NbRh3 on AlGaN2(0001) by ML-r2SCAN with HSE06 band edges (remark: this method failed a lab check) -> electron barrier 2.47 eV
AlRh<sub>3</sub> in No. 174, interchange of one Al atom and one Rh atom, charge: 0 by ML-r2SCAN meta-GGA -> energy to exchange two nearby atoms 0.60 eV
Rb2NaCrBr6 in P-3m1 by ML-r2SCAN+U+rVV10 -> energy of formation -1.56 eV per atom
MgS0.4375Te0.5625/In0.75Al0.0625Ga0.1875As0.875Sb0.125 on InAs(110) by ML-HSE06 with spin–orbit coupling (remark: this method failed a lab check) -> electron barrier from the first layer into the second -1.44 eV